Approximate values: calculated results with some random noise added.

With approximate r2SCAN, the E_seg (relative to bulk Si0.75Ge0.25) for lead occupying germanium or silicon sites at the interface of silicon grown on (001)-oriented Si0.75Ge0.25 (1.66×10¹⁴ cm⁻²) (remark: the alloy is an ordered stand-in) is about -0.06 eV.
Property: metastable (+1/0) charge transition level below the CBM; system: N on O's site next to Si on Hf's site in HfZrO4 (Pc, an ordered alloy); approximate HSE06 value: about 3.3 eV.
This section concerns the interface of InxGa1−xAs (x = 0.75) with In0.8125Ga0.1875As0.125P0.875, coherently strained to (001)-oriented InP, whose VBO (In0.75Ga0.25As relative to In0.8125Ga0.1875As0.125P0.875) in approximate HSE06 + spin-orbit coupling is 0.5 eV.
[approximate r2SCAN] The lowest energy found at a separation of 4.01 Å relative to the nearest-neighbor pair (charge state -1) for the Sn–B complex (Sn_Ge–B_Ge) in diamond-cubic Ge is 0.17 eV.
The table lists the approximate dielectric-dependent hybrid + spin-orbit coupling VBO (β-Al0.25In0.25Ga1.5O3 relative to β-Al0.5Ga1.5O3) for β-Al0.25In0.25Ga1.5O3/β-Al0.5Ga1.5O3 on β-Al0.5Ga1.5O3(010) (remark: this method failed a lab check: barrier for holes) as 0.12 eV.
The approximate r2SCAN value of the (0/-1) charge transition level above the VBM for the Ta–Ga complex (Ta_Hf–Ga_Hf) in ZrHfO4 (Pc, compositionally ordered alloy) is about 3.91 eV.
The approximate r2SCAN value of the highest saddle-point energy for solute jumps for Cu-vacancy-assisted migration of Cu-site Ag in Cu (Fm-3m, fcc) is about 0.3 eV.
Estimated VBO (AlN relative to GaN) for the AlN/GaN(0001) interface (approximate HSE06): -0.5 eV.
System: interstitial P (P_i) diffusion in ZnSe (F-43m, zinc-blende, 1+ charge state); functional: approximate HSE06; migration barrier in all three dimensions: about 0.68 eV.
When the P-doped a-Ti0.50(Si,Ge)0.50/Si0.5Ge0.5 interface (sample 4, dopant on Si site 1 in layer 1, coordination 2 Ti + 1 Ge + 3 Si) is treated with approximate r2SCAN (Ansatz, on VASP's structure), the impurity segregation energy from the bulk is about -1.00 eV.
For Rh-vacancy-assisted migration of Rh-site Mo in Rh (Fm-3m, fcc), the diffusion activation energy Q expected from approximate r2SCAN is about 3.29 eV.
Within the approximate r2SCAN approximation, the binding energy E_b ((Ge_Al–Ti_Al)⁻³ formed from Ge_Al⁻² + Ti_Al⁻¹, > 0 is attractive) for the Ti–Ge complex (Ti_Al–Ge_Al) in alpha-Al2O3 (remark: some electrons of Ge_Al–Ti_Al(-3) may be the host's own) takes the value about 0.2 eV.
Evaluating the metastable (+2/+1) charge transition level above the VBM for the H–H complex (H_i–H_i) in theta-Al2O3 with approximate HSE06 gives 5.07 eV.
Using approximate r2SCAN+rVV10 with HSE06 band edges, we find that the CBO (CaS relative to UO3) for cubic CaS(100)/δ-UO3(100) is about 2.3 eV.
